Properties predicted by machine learning (not calculations).

| Crystal | Theory | Remark | Estimated Tauc gap energy E_T [eV] |
|---|---|---|---|
| amorphous Sr72Hf20Co8 oxide | ML-r²SCAN with HSE06's shift | a learned potential made the glass; this method failed a lab check | 4.21 |
| a-Al34.4Ba6.7B3.6O38.7N16.6 | ML-r²SCAN with HSE06's shift | a learned potential made the glass; this method failed a lab check | 4.50 |
| amorphous silicon-selenium (14 at.% Si and 86 at.% Se) | ML-r²SCAN with HSE06's shift | a learned potential made the glass; this method failed a lab check | 1.63 |
| a-Hf25.5Y7.3La2.1O65.1 | ML-r²SCAN with HSE06's shift | a learned potential made the glass; this method failed a lab check | 5.51 |
| a-Ta13.2La10.5Zr9.2O67.1 | ML-r²SCAN with HSE06's shift | a learned potential made the glass; this method failed a lab check | 5.01 |
| a-Sr18Si17.5Al8.3O37.7N18.5 | ML-r²SCAN with HSE06's shift | a learned potential made the glass; this method failed a lab check | 4.41 |
| strontium-germanium metallic glass (87 at.% Sr and 13 at.% Ge) | ML-r²SCAN with HSE06's shift | a learned potential made the glass; this method failed a lab check | 1.80 |
| amorphous Hf88Mg12 oxynitride with 73% N | ML-r²SCAN with HSE06's shift | a learned potential made the glass; this method failed a lab check | 2.94 |